Surrogate-model predictions

* Al2O3 in C2/m, Cu_Al + V_Al complex in charge state -5, θ-phase: ML-estimated r2SCAN hopping barrier for long-range diffusion 2.1 eV
* crystalline InGaZnO4, with Ga and Zn ordered in rows, selenium substituting for oxygen paired with the zinc vacancy: ML-predicted HSE06 binding energy (positive if they attract) (Se_O(+1) + v_Zn(+1) → Se_O–v_Zn(+2)) 4.02 eV